Machine-learning estimates, not calculations

- FeAl6 (111) [Cmcm]/ZrRu (100) [Pm-3m] interface: estimated r2SCAN+rVV10 work of separation (WoS) 4.88 J m⁻²
- CoAl (110) [Pm-3m]/YSi (001) [Cmcm] interface: estimated r2SCAN+rVV10 work of separation (WoS) 2.65 J m⁻²
- TiSi (210) [Pnma]/MgWO4 (010) [P2/c] interface: estimated r2SCAN+rVV10 (remark: this method failed a lab check: work of separation) work of separation (WoS) 0.79 J m⁻²
- Ti (10-11) [P6_3/mmc]/Mo2C (101) [Pbcn] interface: estimated r2SCAN+rVV10 work of separation (WoS) 5.31 J m⁻²
- Fm-3m Ac(100) on Fm-3m Ca(100): estimated r2SCAN+rVV10 work of separation (WoS) 1.33 J m⁻²
- InTaO4 (010) (wolframite type) with a Cu3Au (111) overlayer: estimated r2SCAN+rVV10 (remark: this method failed a lab check: a work of adhesion's change between two substrates) interfacial cleavage energy 1.37 J m⁻²
- Fm-3m HfB12(110) on Pm-3m YbHg(100): estimated r2SCAN+rVV10 work of separation (WoS) 3.32 J m⁻²
- P63/mmc V2AlC(0001) on R-3m B6P(0001): estimated r2SCAN+rVV10 (remark: this method failed a lab check: work of separation) work of separation (WoS) 5.42 J m⁻²
- Ti3SiC2 (0001) [P6_3/mmc]/CeO2 (110) [Fm-3m] interface: estimated r2SCAN+rVV10 (remark: this method failed a lab check: work of separation) work of separation (WoS) 3.39 J m⁻²
- HfTe3 (001) [P2_1/m]/BaZnO2 (10-12) [P3_121] interface: estimated r2SCAN+rVV10 (remark: this method failed a lab check: work of separation) work of separation (WoS) 0.41 J m⁻²
- Na (110) [Im-3m]/TlF (100) [Pbcm] interface: estimated r2SCAN+rVV10 (remark: this method failed a lab check: work of separation) work of separation (WoS) 0.28 J m⁻²
- R-3m AgScO2(01-12) on Fd-3m Si(111): estimated r2SCAN+rVV10 work of separation (WoS) 1.8 J m⁻²
- I-42d CuGaS2(101) on I-42d ZnGeP2(101): estimated r2SCAN+rVV10 work of separation (WoS) 0.98 J m⁻²
- KLaTe2 (10-14) [R-3m]/PtP2 (110) [Pa-3] interface: estimated r2SCAN+rVV10 work of separation (WoS) 0.72 J m⁻²
- Lu (10-10) [P6_3/mmc]/YGe3 (010) [Cmcm] interface: estimated r2SCAN+rVV10 work of separation (WoS) 3.33 J m⁻²
- P6222 NbSi2(0001) on Fm-3m Th(100): estimated r2SCAN+rVV10 work of separation (WoS) 2.92 J m⁻²
- Ir2Si (001) [Pnma]/TiAl (110) [P4/mmm] interface: estimated r2SCAN+rVV10 work of separation (WoS) 4.5 J m⁻²
- LaSb (100) [Fm-3m]/VB (010) [Cmcm] interface: estimated r2SCAN+rVV10 work of separation (WoS) 2.21 J m⁻²
- P6/mmm ThNi2(10-10) on Pm-3m Ba3SnO(111): estimated r2SCAN+rVV10 work of separation (WoS) 2.25 J m⁻²
- BaZrO3 (100) [Pm-3m]/TmOI (001) [P4/nmm] interface: estimated r2SCAN+rVV10 work of separation (WoS) 0.37 J m⁻²
- LaH2 (111) [Fm-3m]/ScVO4 (100) [I4_1/amd] interface: estimated r2SCAN+rVV10 (remark: this method failed a lab check: work of separation) work of separation (WoS) 1.77 J m⁻²
- Li2S (110) [Fm-3m]/CeO2 (110) [Fm-3m] interface: estimated r2SCAN+rVV10 work of separation (WoS) 1.58 J m⁻²
- Fm-3m Ag(111) on P-3m1 TiSe2(0001): estimated r2SCAN+rVV10 work of separation (WoS) 1.03 J m⁻²
- TmIn3 (110) [Pm-3m]/Pt3Si (10-1) [C2/m] interface: estimated r2SCAN+rVV10 work of separation (WoS) 3.15 J m⁻²
- Pm-3m NbRh3(111) on I4/mmm Pa(110): estimated r2SCAN+rVV10 work of separation (WoS) 4.96 J m⁻²
- Ir (100) [Fm-3m]/NaLuS2 (10-14) [R-3m] interface: estimated r2SCAN+rVV10 (remark: this method failed a lab check: work of separation) work of separation (WoS) 1.77 J m⁻²
- Cd(0001) on ZnTiO3(10−14) (ilmenite structure): estimated r2SCAN+rVV10 (remark: this method failed a lab check: a work of adhesion's change between two substrates) interfacial cleavage energy 0.6 J m⁻²
- ThIr5 (10-10) [P6/mmm]/Ba2Nb5O9 (001) [P4/mmm] interface: estimated r2SCAN+rVV10 work of separation (WoS) 2.3 J m⁻²
- Ti (10-11) [P6_3/mmc]/Y2BiO2 (103) [I4/mmm] interface: estimated r2SCAN+rVV10 work of separation (WoS) 2.51 J m⁻²
- Ho (10-10) [P6_3/mmc]/K2Pt (111) [Fm-3m] interface: estimated r2SCAN+rVV10 (remark: this method failed a lab check: work of separation) work of separation (WoS) 1.3 J m⁻²
- Im-3m Fe(100) on Pm-3m VRh3(100): estimated r2SCAN+rVV10 work of separation (WoS) 5.05 J m⁻²
- Nb5Te4 (110) [I4/m]/Cs2PbCl6 (100) [Fm-3m] interface: estimated r2SCAN+rVV10 (remark: this method failed a lab check: work of separation) work of separation (WoS) 0.36 J m⁻²